{"formula": "Ti3TeBr7", "sg": "P3m1, No. 156", "xc": "ML-r2SCAN+U+rVV10", "mean electron mass [m_e]": 4.6}
{"formula": "bilayer CrSbTe4", "xc": "ML-r2SCAN+rVV10", "remark": "this method failed a lab check", "work of separation [J/m²]": 0.364}
{"formula": "CuAlO(AsO4)", "sg": "P21/m", "xc": "ML-r2SCAN+U", "hole mass [m_e]": 11.7}
{"formula": "SrB2Se4", "sg": "P21/c, No. 14", "case": "V(Se)", "xc": "ML-r2SCAN with HSE06 band edges", "remark": "further charges may be stable", "transition level above valence band (0/-1) [eV]": 1.83}
{"formula": "(110)-oriented LaMgSb2 surface", "sg": "Pbcm, No. 57", "xc": "ML-r2SCAN+rVV10", "work function [eV]": 4.10}
{"formula": "SrAu4Zn2", "sg": "I4/mcm, No. 140", "case": "Au/Zn site exchange, charge: 0", "xc": "ML-r2SCAN", "energy to exchange two nearby atoms [eV]": 0.43}
{"formula": "La2O2Te(103) [I4/mmm]/Si3N4(10-10) [P31c]", "xc": "ML-r2SCAN+rVV10", "remark": "this method failed a lab check", "work of separation [J/m²]": 1.95}
{"formula": "CdCu2S3SeSi", "sg": "Cm", "case": "holmium replacing copper", "xc": "ML-r2SCAN with HSE06 band edges", "remark": "further charges may be stable; 4f levels left out", "transition level above valence band (+1/0) [eV]": 1.77}